Formula & Symmetry & Theory & Predicted band gap [eV] \\
\hline
CoBiO3 & R-3 & ML-HSE06 & 3.15 \\
YCa3P3 & P-1 & ML-HSE06 & 1.43 \\